Approximate values: calculated results with some random noise added.

Estimated association energy (neutral pair from neutral constituents, positive = bound) for La on Hf's site next to Si on Hf's site in monoclinic HfO2 (P21/c) (approximate HSE06 hybrid DFT): about 0.7 eV.
Note on a pair made of the tellurium vacancy and nitrogen on the tellurium site in ZnTe (F-43m, #216) (remark: N_Te–v_Te can rearrange into a lower defect; v_Te can rearrange into a lower defect): association energy (neutral pair from neutral constituents, positive = bound) with approximate HSE06 hybrid DFT is 0.85 eV.
The association energy (neutral pair from neutral constituents, positive = bound) for a pair made of the yttrium vacancy and germanium on the yttrium site in C-type Y₂O₃ (remark: the host may rearrange around Ge_Y–v_Y(0)), according to approximate HSE06 hybrid DFT, is about 3.46 eV.
In the approximate HSE06 hybrid DFT description of a strontium–oxygen divacancy in tetragonal TiSrO₃ (I4/mcm, #140) (remark: sensitive to the host's soft mode; the perfect host can distort, which the reference lacks; the host may rearrange around v_Sr(0)), the association energy (neutral pair from neutral constituents, positive = bound) is about 5.48 eV.
We report the approximate HSE06 hybrid DFT association energy (neutral pair from neutral constituents, positive = bound) for a pair made of silicon on the indium site and beryllium on the indium site in zinc-blende InP (F-43m, #216) as about 1.36 eV.
